Output of a DFT surrogate for known or invented materials

compound, symmetry, system, functional, energy of formation [eV]
CuIn, P6/mmm, "V_Cu× center, under copper-rich conditions", ML-r²SCAN, 0.4